formula & space group & system & theory & remark & result \\
\hline
YFeSn2 & P4/nmm & (100) surface & an ML model of the study of adsorption in HSE06 (starting from r2SCAN's structures) & - & chlorine adsorption energy calculated with the HSE06 hybrid functional -2.36 eV \\
orthorhombic NaZnBi6 & Amm2, No. 38 & - & ML-r2SCAN & - & E_form -0.01 eV per atom \\
InAlSnO5 & P21/c & (10-1) surface & ML-r2SCAN & - & γ_surf 1.28 J m-2 \\
Cu2InVS4 & Ama2 & - & ML-r2SCAN & - & E_form -0.66 eV per atom \\
Sb/Ga2AsP(110) metal-semiconductor junction & - & - & ML-r2SCAN & - & interfacial energy per unit area (γ_int) 0.62 J m-2 \\
a-HfO2 with a LaSr metal gate & - & - & ML-r2SCAN & a learned potential made the glass; this method failed a lab check & effective work function of the metal on the dielectric 3.23 eV \\
Al3Pd on amorphous Al2O3 & - & - & ML-r2SCAN & a learned potential made the glass; this method failed a lab check & effective work function of the metal on the dielectric 3.68 eV \\
trigonal SrRuWO6 & P312, No. 149 & calculated at 300 K & ML-r2SCAN & - & lattice thermal conductivity without isotope scattering 3.5 W/mK \\
NaSr2ReN4 & P21/m & (012) surface & ML-r2SCAN & - & γ_surf 0.74 J m-2 \\
Ga0.6875In0.3125Sb–Zn0.9375Cd0.0625S0.8125Te0.1875 heterointerface, coherently strained to (110)-oriented ZnS0.4375Se0.5625 & - & - & ML-HSE06 with spin–orbit coupling & this method failed a lab check & Ec(Zn0.9375Cd0.0625S0.8125Te0.1875) - Ec(In0.3125Ga0.6875Sb) 0.52 eV \\
orthorhombic RbNa(NH2)2 & Pnma, No. 62 & - & ML-HSE06 & - & high-frequency relative permittivity 2.52 \\
triclinic RbSmCd12Sn2As4O28 & P-1, No. 2 & calculated at 300 K & ML-r2SCAN & - & lattice thermal conductivity without isotope scattering 1.54 W/mK \\
PbBrF(001)/NaErS2(10-14) heterojunction & - & - & ML-r2SCAN+rVV10 with HSE06 band edges & 4f levels left out & Ev(PbBrF) - Ev(NaErS2) -1.43 eV \\
fcc Au & - & dilute Mn dopant & ML-r2SCAN & - & impurity solution energy relative to its pure element -0.88 eV \\
triclinic YLuO3 & P-1, No. 2 & - & ML-r2SCAN & - & static dielectric constant 14.8 \\
LaBiV2O8 & I-4m2 & neutral O vacancy, O-rich & ML-r2SCAN & - & E_f 4.97 eV \\
tetragonal Co2Pt2N & I4/mmm, No. 139 & - & ML-r2SCAN & - & plasma frequency 4.93 eV \\
MgAl2O4(110)/AgInO2(01-12) interface & - & - & ML-r2SCAN+rVV10 & this method failed a lab check & separation work 1.41 J m-2 \\
Y–Hf–Si–O–N glass (19.8 at.% Y, 17.7 at.% Hf, 3.7 at.% Si, 31.1 at.% O and 27.6 at.% N) & - & - & ML-r2SCAN+rVV10 & a learned potential made the glass & ΔEf -2.75 eV per atom \\
amorphous Y47Si45Ta8 oxide & - & - & an ML model of a learned potential & - & density ρ 4.25 g/cm3 \\
GaGeSeS glass (atomic ratio Ga:Ge:Se:S = 9:2:74:15) & - & - & ML-r2SCAN+D3 & a learned potential made the glass & formation energy E_f -0.06 eV per atom \\
Y–Al–La–Si–O glass (17.5 at.% Y, 11.9 at.% Al, 9.1 at.% La, 1.2 at.% Si and 60.2 at.% O) & - & - & ML-r2SCAN & a learned potential made the glass & predicted band gap Eg including band-tail states 4.13 eV \\
Cd0.3125Mg0.6875Te–AlSb heterointerface, coherently strained to (001)-oriented InP & - & - & ML-HSE06 with spin–orbit coupling & this method failed a lab check & Ev(Mg0.6875Cd0.3125Te) - Ev(AlSb) -0.84 eV \\
CuPd(110) on MgAl2O4(001) (spinel structure) & - & - & ML-r2SCAN+rVV10 with HSE06 band edges & - & ΦBn 3.58 eV \\
KAsSe glass (atomic ratio K:As:Se = 32:29:39) & - & - & ML-r2SCAN+rVV10 & a learned potential made the glass & ΔEf -0.53 eV per atom \\
Nb3Ge/c-BN(110) metal-semiconductor junction & - & - & ML-r2SCAN & - & interfacial energy per unit area (γ_int) 3.41 J m-2 \\
orthorhombic BBiN2 & Pmc21, No. 26 & calculated at 300 K & ML-r2SCAN & - & lattice thermal conductivity without isotope scattering 13.6 W/mK \\
AgGeTe glass (atomic ratio Ag:Ge:Te = 23:16:61) & - & - & ML-r2SCAN+rVV10 & a learned potential made the glass & density ρ 6.42 g/cm3 \\
Ac2B4SeS7Br2 & P-1 & - & ML-r2SCAN & - & mh* 2.09 m_e \\
hexagonal GeZn4Ga & P-6m2, No. 187 & - & ML-r2SCAN+rVV10 & - & E_form 0.13 eV per atom \\
orthorhombic Ta2Ti6Nb3Al9Pt4 & Immm, No. 71 & - & ML-PBEsol & - & elastic shear modulus 92 GPa \\
AgBiTiO4 & P2/c & - & ML-HSE06 & - & predicted band-gap energy 3.20 eV \\